Na2Mg3Zn3Sb2O12 (space group No. 1) by ML-DFT (r2SCAN) => IR intensity of the most intense mode 1353 km/mol